Estimates for ideal, clean interfaces

## Ti3AlC2(0001) covered by Co2B(110)
ML-r²SCAN+rVV10 results
work of separation: 5.21 J/m²

## AuI(001) covered by Cu(111)
ML-r²SCAN+rVV10 results
remark: this method failed a lab check: work of separation
work of separation: 0.6 J/m²

## NaBr(100) covered by Sc2C(0001)
ML-r²SCAN+rVV10 results
remark: this method failed a lab check: work of separation
work of separation: 0.51 J/m²

## TaN-terminated Ta2N(−12−11) (ε-Fe2N structure) covered by Pt(001)
ML-r²SCAN+rVV10 results
remark: this method has passed no lab check, and failed one on pairs that react
work of separation: 5.37 J/m²

## SrHfO3(001) covered by cubic CsPbBr3(100)
ML-r²SCAN+rVV10 results
work of separation: 0.83 J/m²

## F-43m ScNiBi(110) on P63/mmc BN(0001)
ML-r²SCAN+rVV10 results
work of separation: 0.36 J/m²

## HfIr3(111) covered by DyH2(111)
ML-r²SCAN+rVV10 results
work of separation: 3.02 J/m²

## Zn2PN3(100) covered by Nb3Au(110)
ML-r²SCAN+rVV10 results
remark: this method failed a lab check: work of separation
work of separation: 2.89 J/m²